Estimates, from a fitted model

Columns: ML-estimated band gap [electron-volts]; ML-estimated thermal conductivity [W/(m K)]; ML-estimated ΔH_f [eV atom⁻¹]; ML-estimated Debye θ [kelvins]; ML-estimated maximum zone-centre phonon frequency [meV]
ScCa0.88Mn0.12O3 is 2.78 4.58 -3.42 600 86.7
CaSi(BO3)2 is 8.00 7.1 -3.06 753 163
ScGaO3 is 4.93 11.5 -3.11 614 87.0
Sm2Zr1.9Hf0.1O7 is 4.75 1.78 -3.82 508 95.6
Ga4FeSb4S13 is 1.68 1.21 -0.58 236 49.8
Ba2SO is 3.49 2.14 -2.63 223 40.4
AlZnInSe2O2 is 2.62 2.62 -1.59 284 84.9
orthorhombic SrMgSnO4 [Fdd2, orthorhombic] is 4.50 3.08 -2.69 491 87.5